This document contains no calculations or measurements, only machine-learned estimates of what each named method would give. Some random noise has been added.

Modelling an overlayer of Au(111) on MoN-ended MoN(11-20) (δ-MoN type) with Cl impurities at 4.5e14 cm⁻² at the buried interface (remark: not checked against measurements) with ML-estimated DFT-r2SCAN, one finds that the relaxed separation work is about 0.1 J/m^2.
In ML-estimated DFT-r2SCAN, the relaxed separation energy per unit area associated with Ni(001) on PdCoO2(01-12) (delafossite type) with F at 13.8 atoms per nm² between them (remark: not checked against measurements) is 0.7 J/m^2.
With ML-estimated r²SCAN+rVV10, the separation energy per unit area (after relaxation, impurity kept on the side that minimizes the energy) for the interface between Co(0001) and ZrSiO4(100) (zircon type) containing 6.3 atoms/nm² of O (remark: this method failed a lab check: a work of adhesion's change between two substrates) is 0.6 J/m^2.
We consider an interface holding 3.4e14 atoms/cm² of S between CuZn(110) and N-ended TaN(0001) (tungsten carbide structure) (remark: this method has passed no lab check, and failed one on pairs that react), for which the ML-estimated r²SCAN+rVV10 interfacial work of separation (both surfaces relaxed, impurity retained by the one that binds it more strongly) is 1.1 J/m^2.
The entry for the Au(001)/ReB2(10-10) (rhenium diboride type) boundary decorated with 1.5 atoms/nm² of H (remark: not checked against measurements) records the ML-estimated DFT-r2SCAN work of separation as 2.24 J/m^2.
Estimated relaxed work of separation (cost per unit area of detaching the film, with the impurity on the more favourable face) for the Cu(111)-on-TaSi2(0001) (C40 type) interface carrying a sheet density of 1.3e15 N atoms per cm² (remark: this method has passed no lab check, and failed one on pairs that react) (ML-estimated r²SCAN+rVV10): about 1.7 J/m^2.
In this work, the work of separation for the Ir(111)/RuB2(110) (ruthenium diboride type) interface after the addition of a sheet density of 9.1e14 N atoms per cm² (remark: this method has passed no lab check, and failed one on pairs that react) at the ML-estimated r²SCAN+rVV10 level is 1.51 J/m^2.
As for the Tl(0001)/W2C(111) (ζ-Fe2N type) junction incorporating C impurities at 3.4e14 cm⁻² (remark: not checked against measurements), the relaxed film-substrate work of separation with ML-estimated DFT-r2SCAN comes out at about 1.3 J/m^2.
